Within ML-DFT-r2SCAN, Sr6Al9Ga2Pt7 (space group I4mm) is found to have an imaginary dielectric function ε_2 (interband only) at 1.25 eV of 25.0.

Sr4HfCu (space group P4/mmm) was studied in ML-r2SCAN+rVV10, where its DOS(E_F) equals 0.76 per eV per atom.

NiIrGaAl4 (space group P4/mmm) was studied in ML-DFT-r2SCAN (remark: probably metallic, and in good metals electrons carry most of the heat), where its κ_L,min equals 1.09 W/(m·K).

TaFe2B6 (space group Immm) was studied in ML-DFT-r2SCAN, where its K equals 274 GPa.

Si2B2O7 (space group C2/m) was studied in ML-DFT-r2SCAN, where its κ_L,min equals 2.40 W/(m·K).

K2Ga2O(BO3)2 (space group P-31c) was studied in ML-r2SCAN shifted to the HSE06 gap, where its ideal solar cell efficiency for a 0.5 μm thick absorber with direct absorption only equals 0.0 %.

Within ML-DFT-HSE06, Sr4BiNbO8 (space group Cmmm) is found to have a predicted min. direct gap of 3.02 eV.

BaCa2GePd (space group P4/mmm) was studied in ML-DFT-r2SCAN, where its DOS(E_F) equals 0.272 per eV per atom.

Within ML-DFT-r2SCAN, Y4ScNb4Ni5Ag5Pd (space group Cmmm) is found to have a transverse elastic wave velocity v_t of 2.26 km/s.

Within ML-DFT-r2SCAN, La2YIn9 (space group R-3m) is found to have a width of the hyperbolic frequency range of 0.000 eV.

SrK2O2 (space group I41/amd) was studied in ML-r2SCANh, where its magnetization M equals 0.000 Bohr magnetons per atom.

Within ML-DFT-r2SCAN, In5S5Cl (space group Pmn21) is found to have a constant-volume specific heat capacity at 298 K of 0.332 J/(g K).

CaGaBi2 (space group P4/mmm) was studied in ML-r2SCAN+rVV10, where its SOC-corrected cohesive energy equals 2.66 eV per atom.

Within ML-DFT-r2SCAN, Ra4Eu4Zn3PtO15 (space group P63mc) is found to have a separation of the two highest valence bands in the VBM spin channel of 0.000 eV.

The (10-1) surface of SrNa2NiF6 (space group P21/c) (from the bulk band edges) was studied in ML-r2SCAN+U, where its EA equals 1.55 eV.

RhTi2Te4 (space group C2/m) was studied in ML-DFT-r2SCAN, where its transverse elastic wave velocity v_t equals 2.36 km/s.

Within ML-DFT-r2SCAN, the Rb2Ca3(SO4)4 (010) surface (space group P21/c) is found to have a predicted surface band gap of 5.53 eV.

Ca3MgCN4 (space group Cmmm) was studied in ML-DFT-r2SCAN, where its Debye characteristic temperature equals 497 K.

BeFeSbO6 (space group P-31c) was studied in ML-r2SCAN+U, where its separation of the two highest valence bands in the VBM spin channel equals 0.006 eV.

Within ML-r2SCAN+U, SiV2O6 (space group P42/mnm) is found to have an energy change from FM to the most stable non-FM ordering of -6 meV per magnetic atom.

A sulfur-site vacancy in Cs5Nb2S4Cl9 (space group Immm) (optimal growth conditions for forming the defect) was studied in ML-r2SCAN+rVV10 with HSE06 band edges (remark: further charges may be stable), where its defect formation energy of the -1 charge state for E_F at the valence band edge equals 2.72 eV.

V4GaGe (space group P4/mmm) was studied in ML-DFT-r2SCAN, where its imaginary dielectric function ε_2 (interband only) at 0.75 eV equals 26.4.

Within ML-DFT-r2SCAN, VZn3 (space group Cmmm) is found to have a volume per atom of 13.8 Å^3/atom.

Within ML-DFT-r2SCAN, Mg4ZnNi4 (space group I4/mmm) is found to have a longitudinal wave velocity of 5.39 km/s.